Si<sub>0.65625</sub>Ge<sub>0.21875</sub>Sn<sub>0.125</sub>/GaSb grown on GaAs(110) was studied in ML-HSE06 + spin-orbit coupling (remark: this method failed a lab check), where its barrier height for electrons going from the first layer to the second layer equals 0.18 eV.
Within ML-DFT (r2SCAN), Li3Cd2PtO6 (space group C2/m) is found to have a ΔH<sub>f</sub> of -1.37 eV atom⁻¹.
Pbca ZnSb(100) on Fm-3m BaF2(111) was studied in ML-r²SCAN+rVV10 with HSE06 band edges, where its barrier height for holes going from the film to the substrate equals 5.12 eV.
Tc<sub>O</sub> in monoclinic Bi<sub>2</sub>Ti<sub>2</sub>O<sub>7</sub> (space group C2/m) was studied in ML-hybrid DFT (HSE06) (remark: further charges may be stable), where its E(+/0) - E<sub>VBM</sub> equals 2.52 eV.
monoclinic Sr<sub>3</sub>MgO<sub>4</sub> (space group C2/c) was studied in ML-DFT (r2SCAN), where its ε<sub>s</sub> equals 21.1.
P vacancy in AlPO4 (space group P2/c) was studied in ML-r²SCAN with HSE06 band edges (remark: further charges may be stable), where its E(+/0) - E<sub>VBM</sub> equals 2.49 eV.
Within ML-r²SCAN+U and HSE06, triclinic Ba<sub>3</sub>CrIrO<sub>6</sub> (space group P1) is found to have an ε<sub>s</sub> of 14.7.
Within ML-r²SCAN+rVV10, monoclinic Ba<sub>6</sub>BiP<sub>3</sub> (space group P2<sub>1</sub>/m) is found to have a valence-band hole effective mass of 0.99 m₀.